Values estimated by a neural network for possibly hypothetical materials (not first-principles results):

cubic U2Ni21B6 [Fm-3m]; ML-r²SCAN; Debye temperature: 424 K
orthorhombic ZrNbSb [Pnma]; ML-r²SCAN; interband ε2 (0.5 eV): 58